ML-r²SCAN with HSE06 band edges predicts that a substitutional P impurity at the S site in monoclinic RbBS3 (P21/c) (remark: further charges may be stable) has a transition level above valence band (+1/0) of 0.9 eV.
ML-DFT-HSE06 gives interstitial P in In3AlP4 (I-42m) (remark: further charges may be stable) a transition level above valence band (+1/0) of 1.1 eV.
ML-DD-RSH-CAM predicts that a substitutional Sb impurity at the Ge site in orthorhombic GeSe2 (Fdd2) (remark: further charges may be stable) has a transition level above valence band (+1/0) of 1.7 eV.
ML-DFT-HSE06 gives a substitutional Mg impurity at the Al site in chalcopyrite LiAlTe2 (remark: further charges may be stable) a transition level above valence band (+1/0) of 0.3 eV.